Output of a DFT surrogate for known or invented materials (not first-principles results)

Task: estimate the ML-r2SCAN meta-GGA result for GdCoIn5 (P4/mmm).
Answer: estimated electronic band gap 0.00 eV

Task: estimate the ML-r2SCAN meta-GGA result for Sr9In3N2 (strontium indium nitride) (P-3m1, #164).
Answer: estimated electronic band gap 0.00 eV